Output of a DFT surrogate (not calculations).

Task: estimate the ML-r²SCAN result for hexagonal Ag2Ga6Al (space group No. 187).
Answer: mean interband ε2 from 800 to 2500 nm 92.5